Machine-learning estimates, not calculations

Ga-vacancy-assisted migration of Ga-site Re in Ga$_2$O$_3$ (gallia) (C2/m, #12) (β-phase, q = -2) was studied in ML-predicted r²SCAN, where its migration barrier equals 2.81 eV.